# Surrogate-model predictions for known or invented materials

amorphous Ga0.7La0.3O1.5 deposited on gallium nitride by ML-r2SCAN with hybrid band edges (remark: a learned potential made the glass; this method failed a lab check) => barrier height for electrons going from the semiconductor to the insulator 1.0 eV
calcium gold magnesium nitride Ca2AuMgN in P2_1/m by ML-r²SCAN => ħω_p 3.3 eV